Q: What does ML-r2SCAN+rVV10 with HSE06 band edges give for bcc Nb(110)/tetragonal LaOF(101) (remark: this method failed a lab check)?
A: The electron barrier is 2.39 eV.

Q: What does ML-r2SCAN+rVV10 with HSE06 band edges give for fcc Cu(111)/cubic CdF2(110) (remark: this method failed a lab check)?
A: The electron barrier is 0.83 eV.

Task: estimate the ML-r2SCAN+rVV10 with HSE06 band edges result for cubic Ir(111)/tetragonal InGaAs2(112) [zincblende (110)] (remark: this method failed a lab check).
Answer: electron barrier -0.20 eV

Task: estimate the ML-r2SCAN+rVV10 with HSE06 band edges result for fcc Pd(110)/chalcopyrite AgGaTe2(103) (remark: this method failed a lab check).
Answer: electron barrier 0.67 eV